* La8Sb4Te3 in C2/m, no. 12: ML-r²SCAN+rVV10 energy of formation -1.56 eV/atom
* Sc2CoNi3B3 in Fmmm: ML-r²SCAN energy of formation -0.56 eV/atom